Properties predicted by machine learning for known or invented materials (not calculations).

With ML-PBEsol, we obtain for Co11SiRh4Pb (R-3m) an electrical resistivity at 300 K of 20.7 μΩ-cm.
Calculations on Y2Rh (C2/m, no. 12) with ML-r²SCAN yield an electrical resistivity at 300 K of 63 μΩ-cm.
With ML-PBEsol + SOC, we obtain for MgAl3V4Cu6Ag2 (Pmma, no. 51) an electrical resistivity at 300 K of 44.1 μΩ-cm.
With ML-r²SCAN, we obtain for Na4Pd7Ga6 (Im-3m, no. 229) an electrical resistivity at 300 K of 19.7 μΩ-cm.
Calculations on Sc4IrPt2Zn (R-3m, no. 166) with ML-r²SCAN yield an electrical resistivity at 300 K of 18.0 μΩ-cm.
With ML-PBEsol, we obtain for BaMnReSi2 (R3m, no. 160) an electrical resistivity at 300 K of 77 μΩ-cm.
With ML-r²SCAN, we obtain for Sr9Mg6Ti5 (C2/m) an electrical resistivity at 300 K of 134 μΩ-cm.
Calculations on Nd3Ni4Ag2Sb2As4 (P1) with ML-r²SCAN yield an electrical resistivity at 300 K of 50 μΩ-cm.
Calculations on Y4Mo3Al (P4/mmm, no. 123) with ML-r²SCAN yield an electrical resistivity at 300 K of 58 μΩ-cm.
With ML-r²SCAN, we obtain for Hf4InSnB2 (P-6m2, no. 187) an electrical resistivity at 300 K of 18.4 μΩ-cm.
Calculations on NbVGaC (P-3m1) with ML-r²SCAN yield an electrical resistivity at 300 K of 28.0 μΩ-cm.
Calculations on ZrCuSb2 (P4/nmm, no. 129) with ML-r²SCAN yield an electrical resistivity at 300 K of 29.2 μΩ-cm.
With ML-r²SCAN, we obtain for calcium monosilicide (CaSi) (Cmcm, no. 63) an electrical resistivity at 300 K of 33.9 μΩ-cm.
Calculations on Cr3GaSi4 (R-3m, no. 166) with ML-r²SCAN yield an electrical resistivity at 300 K of 50 μΩ-cm.
With ML-PBEsol, we obtain for Tb3Mn7CrCo10Si11 (R-3m, no. 166) an electrical resistivity at 300 K of 96 μΩ-cm.
Calculations on NiInGe (C2/m, no. 12) with ML-PBEsol yield an electrical resistivity at 300 K of 14.4 μΩ-cm.
With ML-r²SCAN, we obtain for La3GeSe2 (Immm) an electrical resistivity at 300 K of 25.7 μΩ-cm.
Calculations on NbNi3P3 (P-3) with ML-r²SCAN yield an electrical resistivity at 300 K of 48 μΩ-cm.
With ML-PBEsol, we obtain for PrThPd6 (P4/mmm, no. 123) an electrical resistivity at 300 K of 8.0 μΩ-cm.
Calculations on Zr3Mo8C7 (P-3m1, no. 164) with ML-r²SCAN yield an electrical resistivity at 300 K of 60 μΩ-cm.
With ML-PBEsol + SOC, we obtain for HfZr7Fe3 (P6_3/m, no. 176) an electrical resistivity at 300 K of 159 μΩ-cm.
Calculations on Dy3Pd2In3 (Cmcm, no. 63) with ML-r²SCAN yield an electrical resistivity at 300 K of 61 μΩ-cm.
Calculations on Y5P4S (I4/m, no. 87) with ML-r²SCAN yield an electrical resistivity at 300 K of 16.3 μΩ-cm.
With ML-r²SCAN, we obtain for Rh4ZnSi3 (Pmn2_1, no. 31) an electrical resistivity at 300 K of 40.7 μΩ-cm.